Calculated results with some random noise added

We ran approximate HSE06 on N on the O sublattice next to the Al-on-Sc substitution in bixbyite Sc2O3 (remark: Al_Sc–N_O(+5) can rearrange into a lower defect; the host may rearrange around Al_Sc–N_O(+5)) and found that its thermodynamic +5/+4 level above the valence band is 0.58 eV.

When Ag substituting for Zn paired with a missing S atom in zinc-blende ZnS is calculated with approximate HSE06, the (+1/-1) level measured from the valence band maximum is 1.63 eV.

We ran approximate HSE06 on Al on the Si sublattice adjacent to a single F interstitial in quartz (SiO2) (space group P3221) (remark: Al_Si–F_i(0) can rearrange into a lower defect; Al_Si–F_i can rearrange into a lower defect) and found that its thermodynamic charge transition level (+1/0) from the valence band is -0.02 eV.

We ran approximate HSE06 on a chlorine atom occupying a carbon site paired with a Mg_Si substitution in 4H-SiC and found that its transition level above valence band (+1/0) is 2.44 eV.

We ran approximate HSE06 on a N_O substitution in θ-Al2O3 and found that its ε(+2/+1) above the valence band maximum is 0.67 eV.

We ran approximate HSE06 on the nearest-neighbour configuration of a vacancy left by a missing N atom and an extra H atom between lattice sites in β-Si3N4 (remark: the host may rearrange around v_N–H_i(0)) and found that its thermodynamic charge transition level (+2/0) from the valence band is 1.66 eV.

We ran approximate HSE06 on C replacing a Ga atom in wurtzite GaN and found that its thermodynamic charge transition level (+2/+1) from the valence band is 0.02 eV.

When the nearest-neighbour pair of N at a site normally held by O and Zn on the Ga sublattice in beta-Ga2O3 (space group C2/m) is calculated with approximate HSE06 (remark: N_O–Zn_Ga(+1) is lower with its parts further apart; N_O–Zn_Ga(+1) has rearranged away from the named sites; the host may rearrange around N_O–Zn_Ga(+1)), the +2/+1 level relative to the VBM is 1.09 eV.

We ran approximate HSE06 on interstitial H beside B in place of one N atom in bulk hexagonal BN and found that its ε(0/-1) referenced to the valence band edge is 2.82 eV.

When Lu occupying one Hf site in the first coordination shell of one Ti atom in place of a host Hf atom in monoclinic HfO2 is calculated with approximate HSE06, the transition level for 0/-1 relative to the VBM is 0.09 eV.

We ran approximate HSE06 on a vacancy of O next to a vacancy of O in α-quartz GeO2 (space group P3121) (remark: v_O–v_O(+4) may not be converged; v_O–v_O(+2) may not be converged) and found that its +4/+2 level, VBM-referenced is 2.12 eV.

When N at an O site beside Al substituting for Y in C-type Y2O3 is calculated with approximate HSE06, the +3/+2 level relative to the VBM is 1.25 eV.

When the Li_Zn-V_Zn pair in zinc-blende ZnSe is calculated with approximate HSE06 (remark: Li_Zn–v_Zn can rearrange into a lower defect), the -1/-2 level relative to the VBM is 0.85 eV.

We ran approximate HSE06 on Sn on Si's site next to a vacancy of Si in diamond cubic Si (space group Fd-3m) (remark: at or just beyond a band edge in HSE06) and found that its transition level for +2/+1 relative to the VBM is 0.09 eV.

We ran approximate HSE06 on a Ti atom occupying an Al site beside Si at an Al site in wurtzite AlN and found that its thermodynamic +2/+1 level above the valence band is 2.58 eV.

When a single Ge atom replacing La immediately neighbouring F occupying one O site in hexagonal La2O3 is calculated with approximate HSE06 (remark: the host may rearrange around F_O–Ge_La(-2)), the transition level above valence band (0/-2) is 4.84 eV.